{"compound": "CaInF5", "space_group": "C2/c", "system": "interstitial F", "method": "ML-r2SCAN with HSE06 band edges", "remark": "further charges may be stable", "transition level ε(0/1−) measured from the VBM [eV]": 2.24}
{"compound": "amorphous Fe61Co29B10", "method": "ML-DFT-r2SCAN", "remark": "a learned potential made the glass", "per-atom formation energy [eV per atom]": 0.05}
{"compound": "film of Al(111) on Y₂SiO₅(111̄)", "method": "ML-r2SCAN+rVV10 with HSE06 band edges", "remark": "this method failed a lab check", "n-SBH [eV]": 1.75}
{"compound": "amorphous silicon yttrium oxynitride (Y/(Si+Y) = 0.23, N/(N+O) = 0.12)", "method": "an ML model of a learned potential", "volumetric mass density [g/cc]": 3.02}